Surrogate-model predictions

We ran ML-predicted HSE06 on Mg on Si's site next to N on Si's site in 4H-SiC (remark: shallow levels aren't counted) and found that its thermodynamic charge transition level (-1/-2) from the valence band is 2.96 eV.
When Lu replacing a Hf atom paired with substitutional Si on the Hf sublattice in polar orthorhombic HfO2 is calculated with ML-estimated HSE06 (remark: shallow levels aren't counted), the transition level above valence band (+2/+1) is 0.42 eV.
We ran estimated HSE06 on an extra Na atom between lattice sites in the first coordination shell of Te at a site normally held by Si in diamond cubic Si in Fd-3m (remark: shallow levels aren't counted) and found that its (+2/+1) level measured from the valence band maximum is 0.36 eV.
When the nearest-neighbour pair of substitutional Ga on the Zr site and a single C atom replacing Zr in monoclinic ZrO2 is calculated with surrogate HSE06 (remark: shallow levels aren't counted), the ε(0/-1) − E_V is 1.08 eV.
When one As atom in place of a host N atom and Y substituting for Ga side by side in wurtzite GaN is calculated with ML-estimated HSE06 (remark: shallow levels aren't counted), the transition level above valence band (+4/+2) is 0.02 eV.
When Ag on In's site next to Li on Zn's site in crystalline InGaZnO4, with Ga and Zn ordered in rows is calculated with surrogate HSE06 (remark: shallow levels aren't counted), the transition level above valence band (-2/-3) is 1.85 eV.
We ran ML-estimated HSE06 on an extra, interstitial Li atom beside a F interstitial in c-In2O3 (remark: shallow levels aren't counted) and found that its transition level above valence band (+1/0) is 0.55 eV.
We ran surrogate HSE06 on the Sc_Hf-Y_Zr complex in Hf0.5Zr0.5O2 in hafnia's polar orthorhombic form, with Hf and Zr in alternate (001) planes (remark: shallow levels aren't counted) and found that its (+2/+1) level measured from the valence band maximum is 0.4 eV.